Estimates for ideal, clean interfaces

Crystal  Functional  Remark  Work of separation W_sep [J m-2]
cubic CuAu3 (100) deposited on cubic Bi12GeO20 (110)  estimated r2SCAN+rVV10  this method failed a lab check: work of separation  0.97